Crystal  Space group  Method  Hole effective mass mh* [m_e]
Sr3Ga4O9  R32  ML-DFT-r2SCAN  9.4
C6H18B10O2  P-1  ML-r2SCAN+rVV10  11.0